Rough figures, taken from calculations and perturbed at random

When the O_i defect with the Si-on-La substitution as its nearest neighbour in hexagonal La2O3 [P-3m1] is calculated with approximate HSE06, the E(+3/+2) − E_VBM is 0.15 eV.
We ran approximate HSE06 on Al replacing a B atom next to an O atom occupying a N site in bulk hexagonal BN and found that its binding energy in the neutral charge state is 1.56 eV.
When Zr occupying one Hf site as a nearest neighbour of the La-on-Hf substitution in polar orthorhombic HfO2 is calculated with approximate HSE06 (remark: the host may rearrange around La_Hf–Zr_Hf(+1); the host may rearrange around La_Hf–Zr_Hf(+2)), the ε(+2/+1) − E_V is 0.36 eV.
We ran approximate r2SCAN on Sn(i)^+4 in GaN [P63mc] (wurtzite) (remark: In r2SCAN a form with the displaced host atom further from the guest, or the host further rearranged, lies up to 0.5 eV below the lowest compact form) and found that its hopping barrier for long-range diffusion (within the (0 0 1) plane) is 2.01 eV.
We ran approximate HSE06 on Li at a site normally held by Ga adjacent to a single Li atom replacing Ga in β-Ga2O3 [C2/m] (remark: Li_Ga–Li_Ga(-4) may not be converged) and found that its charge-conserving binding energy for Li_Ga(-2) + Li_Ga(-2) → Li_Ga–Li_Ga(-4) is -1.49 eV.
We ran approximate HSE06 on the Al_Si-F_i complex in 4H-SiC and found that its transition level above valence band (0/-2) is 1.44 eV.
We ran approximate r2SCAN on Na migration by the interstitial mechanism in GeO2 [P42/mnm] (rutile, charge +1) and found that its kinetic barrier to long-range diffusion (along [0 0 1]) is 0.52 eV.
We ran approximate HSE06 on substitutional B on the C sublattice paired with Mg substituting for C in diamond and found that its position of the 0/-1 level above the VBM is 1.93 eV.
When the C-on-Si substitution immediately neighbouring one C atom in an interstitial position in diamond cubic Si is calculated with approximate HSE06 (remark: at or just beyond a band edge in HSE06), the ε(+1/0) referenced to the valence band edge is -0.15 eV.
When the V_Mg-V_Mg complex in MgO [Fm-3m] is calculated with approximate HSE06 (remark: v_Mg–v_Mg(-4) may not be converged), the stabilization energy of the pair in v_Mg(-2) + v_Mg(-2) → v_Mg–v_Mg(-4) is -2.2 eV.
We ran approximate HSE06 on P substituting for Si adjacent to a single P atom replacing Si in sinoite (Si2N2O) and found that its equilibrium binding energy at the valence band's top is -1.34 eV.
When a single S vacancy and one N atom in place of a host S atom on neighbouring sites in bulk 2H-WS2 is calculated with approximate HSE06 (remark: N_S–v_S(-2) has its parts in two layers), the binding energy (positive if they attract) (Fermi level at the conduction band's bottom) is 0.17 eV.
When Al on Sc's site next to Zr on Sc's site in cubic Sc2O3 [Ia-3] is calculated with approximate HSE06, the 0/-1 level below the conduction band minimum is 0.58 eV.
We ran approximate HSE06 on Hf on the Al site in wurtzite AlN and found that its transition level above valence band (0/-1) is 5.43 eV.
When interstitial Br atoms, q = -1 in MoS2 (bulk 2H) is calculated with approximate r2SCAN (remark: r2SCAN's barrier changed by -0.31 eV from the smaller supercell to the larger, so it may not be converged in the cell's size), the migration energy (within the (0 0 1) plane) is 1.24 eV.
When a nearest-neighbor pair of an O atom occupying a N site and C replacing a Si atom in β-Si3N4 is calculated with approximate HSE06 (remark: some electrons of C_Si–O_N(-3) may be the host's own; C_Si–O_N(-7) can rearrange into a lower defect; the host may rearrange around C_Si–O_N(-7); C_Si–O_N(-7) may not be converged; some electrons of C_Si–O_N(-7) may be the host's own), the ε(-3/-7) above the valence band maximum is 5.56 eV.
When N in place of one O atom paired with a H_i interstitial in litharge-type SnO is calculated with approximate HSE06, the binding energy (positive if they attract) (Fermi level at the conduction band's bottom) is 0.81 eV.
We ran approximate HSE06 on the As_Si-C_Si complex in α-quartz SiO2 and found that its binding energy with pair and constituents neutral is 0.71 eV.
When the Ga_Sn-Zn_Sn pair in rutile SnO2 [P42/mnm] is calculated with approximate HSE06, the thermodynamic charge transition level (-2/-3) from the valence band is 2.69 eV.
We ran approximate HSE06 on the nearest-neighbour configuration of one H atom in an interstitial position and a single H interstitial in zinc-blende ZnS [F-43m] and found that its stabilization energy of the pair in H_i(+1) + H_i(+1) → H_i–H_i(+2) is -0.2 eV.
When the nearest-neighbour pair of Ti substituting for Hf and a single La atom replacing Hf in HfZrO4 [Pc] (an ordered alloy) is calculated with approximate HSE06, the binding energy at E_F = the conduction band's bottom is -0.47 eV.
We ran approximate HSE06 on a V_Al vacancy beside substitutional carbon on the aluminum sublattice in α-Al2O3 and found that its location of ε(-1/-2) above the valence band edge is 1.85 eV.
We ran approximate r2SCAN on Co in interstitial configuration in the +3 charge state in TiO2 (rutile) (remark: 1 of the search's elastic bands or relaxations gave no result, which could hide a lower path; The test that the top is a first-order saddle didn't settle; At the highest saddle the closed shell isn't the lowest electronic state; If the spin changes on the way, to 2 unpaired electrons, the barrier in r2SCAN could be as low as 1.09 eV; If the spin changes on the way, to 2 unpaired electrons, the barrier in HSE06 could be as low as 0.88 eV; If the spin changes on the way, to 4 unpaired electrons, the barrier in r2SCAN in the smaller cell could be as low as 1.37 eV) and found that its kinetic barrier to long-range diffusion (along [0 0 1]) is 2.99 eV.
We ran approximate HSE06 on N replacing a P atom beside substitutional Be on the In sublattice in zinc-blende InP and found that its binding energy (positive if they attract) (Fermi level at the valence band's top) is 0.17 eV.
We ran approximate HSE06 on an Al vacancy paired with interstitial H in rhombohedral LaAlO3 (remark: at or just beyond a band edge in HSE06) and found that its -2/-4 thermodynamic level (from VBM) is 5.89 eV.
We ran approximate HSE06 on Cu_i(+1) in zinc-blende GaSb and found that its energy barrier for diffusion (excluding formation) (in all three dimensions) is 0 eV.
When Pd on interstitial sites with charge 0 in zinc-blende CdTe is calculated with approximate r2SCAN, the migration barrier (in all three dimensions) is 0.59 eV.
We ran approximate HSE06 on a complex of a Li atom occupying a Zn site and a vacancy on the O site in wurtzite ZnO [P63mc] (remark: Li_Zn probably holds its hole too weakly here) and found that its binding energy with the Fermi level at mid-gap is 1.34 eV.
We ran approximate r2SCAN on Sb_i carrying total charge -1 in Y2O3 [Ia-3] (bixbyite) and found that its rate-limiting migration barrier (in all three dimensions) is 1.91 eV.
We ran approximate HSE06 on the V_As defect next to Se substituting for As in zinc-blende GaAs [F-43m] (remark: the host may rearrange around Se_As–v_As(0); Se_As–v_As can rearrange into a lower defect; v_As can rearrange into a lower defect) and found that its reaction energy gain for Se_As(+1) + v_As(-1) → Se_As–v_As(0) is 0.4 eV.
When the Nb_W-O_Se pair in bulk 2H-WSe2 is calculated with approximate HSE06, the complex binding energy with E_F at the valence band's top is 0.24 eV.
We ran approximate HSE06 on the nearest-neighbour configuration of Al occupying one Zr site and one Cl atom in place of a host O atom in m-ZrO2 and found that its binding energy associated with Al_Zr(-1) + Cl_O(0) → Al_Zr–Cl_O(-1) is 1.55 eV.